Surrogate-model predictions

ML-predicted HSE06 predicts that the Ge_Ce-Nb_Ce pair in fluorite CeO2 (remark: shallow levels aren't counted) has a E_C − ε(+2/+1) of 2.94 eV.
ML-predicted HSE06 gives a nearest-neighbor pair of a vacant La site and Ba on the Al site in rhombohedral perovskite LaAlO3 (remark: shallow levels aren't counted) a CBM-referenced depth of ε(+1/0) of 4.86 eV.